Estimates from a network trained on simulations (not simulated directly).

Within ML-DFT (r2SCAN), Mg4Zn3O7 (C2/m) (remark: without LO-TO splitting) is found to have a highest Γ-point phonon frequency of 590 cm-1.
Within ML-r2SCAN+rVV10, amorphous In0.44Sn0.33Zr0.23O1.78 (remark: a learned potential made the glass) is found to have a formation energy per atom (E_form) of -2.23 eV per atom.
a solid solution of phosphorus in platinum at a temperature of 600 K was studied in ML-DFT (r2SCAN), where its free energy of solute segregation to grain boundaries equals -1.43 eV.
Within ML-DFT (r2SCAN), KNaLiP7 (Pbca) is found to have an electron effective mass m* of 1.92 mₑ.